Estimated by a model fitted to DFT

Q: What does ML-estimated HSE06 give for a Na_i interstitial beside a La atom occupying an Al site in α-Al2O3 (remark: shallow levels aren't counted)?
A: The transition level above valence band (+1/-1) is 7.43 eV.

Q: What does ML-estimated HSE06 give for Sn on C's site next to interstitial Ni in diamond (C) (remark: shallow levels aren't counted)?
A: The E(0/-1) − E_VBM is 4.18 eV.

Q: What does estimated HSE06 give for Li on Hf's site next to Re on Hf's site in monoclinic HfO2 (P21/c) (remark: shallow levels aren't counted)?
A: The thermodynamic charge transition level (0/-1) from the valence band is 2.7 eV.

Task: estimate the ML-predicted HSE06 result for the Cl_As substitutional defect adjacent to the Mg_B substitutional defect in zinc-blende BAs (remark: shallow levels aren't counted).
Answer: position of the +1/0 level above the VBM 1.19 eV

Q: What does ML-HSE06 give for substitutional Ba on the Ga site directly beside substitutional F on the N site in wurtzite GaN (remark: shallow levels aren't counted)?
A: The transition level above valence band (+1/-1) is 3.01 eV.

Task: estimate the surrogate HSE06 result for a complex of S in place of one Si atom and Sc in place of one Si atom in 4H-SiC (remark: shallow levels aren't counted).
Answer: energy of the 0/-1 transition above the valence band top 2.7 eV

Q: What does estimated HSE06 give for Re on In's site next to interstitial Cr in InGaZnO4 (P2/m) (an ordered alloy) (remark: shallow levels aren't counted)?
A: The transition level above valence band (+4/+3) is 1.32 eV.

Q: What does ML-HSE06 give for the nearest-neighbour configuration of Hf substituting for Ga and one Cr atom in an interstitial position in β-Ga2O3 (remark: shallow levels aren't counted)?
A: The ε(+2/+1) − E_V is 3.28 eV.

Task: estimate the ML-predicted HSE06 result for a complex of As in place of one Si atom and a Cr interstitial in α-quartz SiO2 (remark: shallow levels aren't counted).
Answer: ε(0/-1) − E_V 6.07 eV

Task: estimate the surrogate HSE06 result for the nearest-neighbour configuration of F on the O sublattice and In on the Ge sublattice in quartz-type GeO2 (remark: shallow levels aren't counted).
Answer: transition level above valence band (0/-2) 5.09 eV

Task: estimate the estimated HSE06 result for one H atom in an interstitial position next to the Li interstitial in bulk hexagonal BN (remark: shallow levels aren't counted).
Answer: energy of the +2/0 transition above the valence band top 1.53 eV

Q: What does ML-HSE06 give for the 1NN complex of Nb occupying one In site with the Zn_In substitutional defect in bixbyite In2O3 (Ia-3) (remark: shallow levels aren't counted)?
A: The transition level for +2/+1 relative to the VBM is 0.19 eV.

Task: estimate the surrogate HSE06 result for C on N's site next to interstitial Fe in β-Si3N4 (remark: shallow levels aren't counted).
Answer: ε(0/-1) above the valence band maximum 4.16 eV

Q: What does surrogate HSE06 give for P on Al's site next to Zn on Al's site in wurtzite AlN (remark: shallow levels aren't counted)?
A: The location of ε(+1/-1) above the valence band edge is 4.41 eV.

Task: estimate the ML-HSE06 result for In replacing a Hf atom paired with a N interstitial in HfZrO4 (Pc) (an ordered alloy) (remark: shallow levels aren't counted).
Answer: E(+3/+2) − E_VBM 0.72 eV

Task: estimate the ML-HSE06 result for interstitial iron beside arsenic replacing a gallium atom in zinc-blende GaAs (remark: shallow levels aren't counted).
Answer: ε(+1/0) referenced to the valence band edge 0.71 eV